Surrogate-model predictions

[ML-HSE06] hexagonal La2O3 (space group P-3m1), complex of substitutional C on the O sublattice and a Cl_i interstitial: charge-neutral pair binding energy = 1.86 eV
[ML-predicted HSE06] sphalerite ZnTe, interstitial O with the As-on-Te substitution as its nearest neighbour: fixed-charge binding energy for As_Te(+1) + O_i(0) → As_Te–O_i(+1) = 0.75 eV
[surrogate HSE06] wurtzite GaN (space group P63mc), In_Ga-V_Ga pair: pair binding energy at total charge -2 = 0.12 eV
[ML-predicted HSE06] hafnon, HfSiO4, Na_Si-Zn_Si pair: pair binding energy (Na_Si(-1) + Zn_Si(-1) → Na_Si–Zn_Si(-2)) = 0.64 eV
[surrogate HSE06] β-Si3N4, one C atom in place of a host N atom next to substitutional C on the Si site: binding energy (positive if they attract) (C_N(-1) + C_Si(-2) → C_N–C_Si(-3)) = 0.03 eV
[estimated HSE06] rock-salt MgO, single K interstitial next to a single C interstitial: energy lowering upon pairing, C_i(+4) + K_i(+1) → C_i–K_i(+5) = -1.24 eV
[surrogate HSE06] 4H-SiC, Sb_Si-Cl_i pair: binding energy (positive if they attract) (between neutral defects) = 2.03 eV
[surrogate HSE06] monoclinic HfO2 (space group P21/c), carbon on the hafnium site paired with tungsten on the hafnium site: association energy for C_Hf(-4) + W_Hf(-1) → C_Hf–W_Hf(-5) = 0.18 eV
[surrogate HSE06] HfZrO4 (space group Pc), Cd substituting for Zr next to substitutional W on the Zr sublattice, an ordered alloy: Fermi-level-dependent binding energy at the conduction band's bottom = -0.75 eV
[ML-HSE06] bulk 2H-MoS2, C_S substitution next to a Fe interstitial: binding energy (positive if they attract) (C_S(-1) + Fe_i(+1) → C_S–Fe_i(0)) = 1.92 eV
[ML-predicted HSE06] diamond, complex of O on the C site and interstitial C: equilibrium binding energy at the conduction band's bottom = 4.66 eV
[ML-HSE06] wurtzite AlN, Li on Al's site next to Mn on Al's site: complex binding energy for total charge 0 = 1.38 eV
[ML-estimated HSE06] BN (space group F-43m), first-neighbour pair formed by the Cl-on-N substitution and an interstitial F atom: neutral-state association energy = 5.43 eV
[ML-HSE06] wurtzite ZnO (space group P63mc), Sb on Zn's site next to interstitial F: binding energy (positive if they attract) (Sb_Zn(+3) + F_i(-1) → Sb_Zn–F_i(+2)) = 1.53 eV
[ML-HSE06] beta-Ga2O3 (space group C2/m), As on O's site next to a vacancy of O: association energy for As_O(-1) + v_O(0) → As_O–v_O(-1) = 0.65 eV
[ML-HSE06] bulk 2H-WS2, 1NN complex of substitutional Li on the W site with a single Ta atom replacing W: binding energy for Li_W(-2) + Ta_W(-1) → Li_W–Ta_W(-3) = -0.76 eV
[estimated HSE06] theta-Al2O3 (space group C2/m), Fe_Al-In_Al pair: E_B (neutral) = 0.02 eV
[surrogate HSE06] bixbyite In2O3, Mg_In-Ni_In pair: binding energy with pair and constituents neutral = 0.72 eV
[ML-predicted HSE06] low quartz (SiO2), Sc on Si's site next to interstitial Li: binding energy (positive if they attract) (Sc_Si(-1) + Li_i(-1) → Sc_Si–Li_i(-2)) = 0.01 eV
[surrogate HSE06] zinc-blende SiGe, complex of an Au_Ge substitution and Bi in place of one Ge atom, an ordered alloy: charge-conserving binding energy for Au_Ge(-2) + Bi_Ge(+1) → Au_Ge–Bi_Ge(-1) = 0.65 eV
[surrogate HSE06] zinc-blende GaP, first-neighbour pair formed by Si on the P sublattice and substitutional Ti on the Ga site: defect-pair binding energy for Si_P(-1) + Ti_Ga(0) → Si_P–Ti_Ga(-1) = 0.07 eV
[ML-estimated HSE06] zinc-blende gallium arsenide, complex of a missing Ga atom and a vanadium interstitial: pair binding energy for (V(Ga)–vanadium(i))′ from V(Ga)′′ + vanadium(i)^• (> 0 is attractive) = 2.33 eV
[ML-predicted HSE06] baddeleyite (ZrO2), Fe atom occupying a Zr site paired with Si substituting for Zr: equilibrium binding energy at the host's own trapped hole's level = 0.22 eV
[ML-estimated HSE06] crystalline InGaZnO4, with Ga and Zn ordered in rows, As on Zn's site next to Sc on Ga's site: binding energy evaluated at the valence band's top = 0.09 eV
[ML-HSE06] ZrSiO4 (space group I41/amd), H interstitial in the first coordination shell of one Cl atom in an interstitial position: binding energy evaluated at mid-gap = 0.42 eV
[estimated HSE06] rhombohedral LaAlO3, P substituting for Al and the Be_La substitutional defect side by side: fixed-charge binding energy for Be_La(0) + P_Al(+2) → Be_La–P_Al(+2) = 0.47 eV
[ML-HSE06] zinc-blende ZnS, single S atom replacing Zn with Mg at a site normally held by Zn as its nearest neighbour: charge-conserving binding energy for Mg_Zn(0) + S_Zn(+2) → Mg_Zn–S_Zn(+2) = 0.19 eV
[ML-estimated HSE06] diamond cubic Si (space group Fd-3m), first-neighbour pair formed by one Ag atom in place of a host Si atom and B at a site normally held by Si: binding energy evaluated at the conduction band's bottom = -0.11 eV
[ML-estimated HSE06] cubic Y2O3 (space group Ia-3), nearest-neighbor pair of interstitial H and interstitial Fe: energy lowering upon pairing, Fe_i(+3) + H_i(+1) → Fe_i–H_i(+4) = -0.88 eV
[estimated HSE06] rutile SnO2 (space group P42/mnm), N on O's site next to N on O's site: energy released by the reaction N_O(0) + N_O(+2) → N_O–N_O(+2) = 2.69 eV
[estimated HSE06] zinc-blende InP, complex of O substituting for P and a Cr_i interstitial: charge-neutral pair binding energy = 0.68 eV